Values estimated by a neural network:

We ran ML-r²SCAN on C13 In5 Mo2 Ta8 [C2/m, monoclinic] and found that its speed of sound (transverse waves) is 2.96 km/s.

We ran ML-r²SCAN on Ga2 Li1 Ni1(010) surface [Cmmm, orthorhombic] and found that its mean in-plane tensile surface stress is 1.08 N/m.

When PtAlVO6 [P42nm] is calculated with ML-r²SCAN, the E_form (SOC) is -2.06 eV atom⁻¹.

When Hf1 La14 S1 Te20 Y2 [P-42m, tetragonal] is calculated with ML-r²SCAN+rVV10, the interband imaginary permittivity ε″ at 0.5 eV is 13.7.

When amorphous TiCNF (atomic ratio Ti:C:N:F = 22:51:20:7, 2.370 g/cc) is calculated with ML-r²SCAN+rVV10 (remark: a learned potential made the glass), the average bond length is 1.704 Å.

We ran ML-GGA-PBEsol on Mg1 Sn2 Tb2 [P42/mmc, tetragonal] and found that its electronic density of states at the Fermi level N(EF) is 0.402 per eV per atom.

When AgAuNb2La4 [P-3m1] is calculated with ML-r²SCAN, the reflectance (λ = 633 nm) is 63.6 %.

When Au1 Ge4 Rh4 Y1 [P4/mmm, tetragonal] is calculated with ML-r²SCAN, the speed of longitudinal sound waves is 4.83 km/s.

When Ag2 As1 Ba1 Sb1 [P21/m, monoclinic] is calculated with ML-r²SCAN+rVV10, the E_form (SOC) is -0.56 eV atom⁻¹.

When BaLaLiTe2S [Cmcm] is calculated with ML-r²SCAN+rVV10, the single-crystal elastic constant C12 is 26 GPa.

When Ag6IrRh5 [Cmmm] is calculated with ML-r²SCAN, the average interband ε₂ between 800 and 2500 nm is 63.8.

When Cu2 Mg1 Ni10 Ta1 [P3m1, trigonal] is calculated with ML-r²SCAN, the B/G is 2.26.